# Predictions of a model fitted to DFT for known or invented materials

Hf<sub>2</sub>TaTi<sub>18</sub>Nb<sub>3</sub> in P3; ML-DFT (r2SCAN); elastic shear modulus: 40.0 GPa